Estimated by a model fitted to DFT

Task: estimate the ML-predicted r²SCAN+rVV10 result for Y (0001) bonded to Sr-terminated SrVO$_3$ (001) (remark: this method has passed no lab check, and failed one on pairs that react).
Answer: work of separation W$_{sep}$ 1.36 J m⁻²

Q: What does ML-predicted r²SCAN+rVV10 give for Y (0001) bonded to B-terminated ScB$_2$ (0001) (remark: this method has passed no lab check, and failed one on pairs that react)?
A: The work of separation W$_{sep}$ is 5.26 J m⁻².

Task: estimate the ML-predicted r²SCAN+rVV10 result for the V$_2$C (010)/TaB$_2$ (10$\bar{1}$1) interface.
Answer: work of separation W$_{sep}$ 4 J m⁻²

Q: What does ML-predicted r²SCAN+rVV10 give for the V$_2$GaC (10$\bar{1}$0)/TiO$_2$ (110) [P4$_2$/mnm] interface (remark: this method failed a lab check: work of separation)?
A: The work of separation W$_{sep}$ is 1.45 J m⁻².

Q: What does ML-predicted r²SCAN+rVV10 give for the LuRh$_2$ (110)/Bi$_4$Si$_3$O$_{12}$ (110) interface (remark: this method failed a lab check: work of separation)?
A: The work of separation W$_{sep}$ is 2.16 J m⁻².

Task: estimate the ML-predicted r²SCAN+rVV10 result for the HfSiO$_4$ (100)/ThO$_2$ (111) interface.
Answer: work of separation W$_{sep}$ 1.28 J m⁻²

Q: What does ML-predicted r²SCAN+rVV10 give for the BaZrN$_2$ (001)/SrBi$_2$O$_4$ (100) interface?
A: The work of separation W$_{sep}$ is 0.39 J m⁻².

Task: estimate the ML-predicted r²SCAN+rVV10 result for the TaSi$_2$ (0001)/SrMg$_2$Sb$_2$ (0001) interface (remark: this method failed a lab check: work of separation).
Answer: work of separation W$_{sep}$ 1.77 J m⁻²

Q: What does ML-predicted r²SCAN+rVV10 give for the V$_3$S (100)/Cu (111) interface?
A: The work of separation W$_{sep}$ is 2.9 J m⁻².

Task: estimate the ML-predicted r²SCAN+rVV10 result for the MoGe$_2$ (100)/WSe$_2$ (0001) interface (remark: this method failed a lab check: work of separation).
Answer: work of separation W$_{sep}$ 0.37 J m⁻²

Q: What does ML-predicted r²SCAN+rVV10 give for the Ti$_6$O (0001)/KCl (100) interface (remark: this method failed a lab check: work of separation)?
A: The work of separation W$_{sep}$ is 0.5 J m⁻².

Task: estimate the ML-predicted r²SCAN+rVV10 result for P63/mmc La(0001) on Fd-3m C(111) (remark: this method failed a lab check: work of separation).
Answer: work of separation W$_{sep}$ 4.46 J m⁻²

Q: What does ML-predicted r²SCAN+rVV10 give for the Y$_2$BiO$_2$ (001)/MgO (100) interface (remark: this method failed a lab check: work of separation)?
A: The work of separation W$_{sep}$ is 0.47 J m⁻².

Task: estimate the ML-predicted r²SCAN+rVV10 result for the Fe (100)/Au (100) interface.
Answer: work of separation W$_{sep}$ 4.08 J m⁻²

Q: What does ML-predicted r²SCAN+rVV10 give for the Pt (100)/TaS$_2$ (0001) interface?
A: The work of separation W$_{sep}$ is 2.09 J m⁻².

Task: estimate the ML-predicted r²SCAN+rVV10 result for the Ta$_3$N$_5$ (110)/rhombohedral Ga$_2$O$_3$ (01$\bar{1}$2) interface.
Answer: work of separation W$_{sep}$ 1.74 J m⁻²